Machine-learning estimates, not calculations

m-hafnium dioxide, Be_Hf-Sc_Hf associate
functional: estimated HSE
remark: shallow levels aren't counted
charge-state transition level (−1/−3) under the CBM: 3.88 eV